Zr7RuC16 (space group No. 216)
functional: ML-DFT-r2SCAN
Pugh's ductility index (B/G): 1.85

RbAs2S4 (space group No. 2)
functional: ML-r2SCAN+rVV10 shifted to the HSE06 gap
optical anisotropy Δn (589 nm): 0.50

Cs4CaMg3Br12 (space group R-3m)
functional: ML-DFT-r2SCAN
R (below Eg): 0.074

Zr8VSi2 (space group Immm)
functional: ML-DFT-r2SCAN
paramagnetic Curie temperature θp: 25 K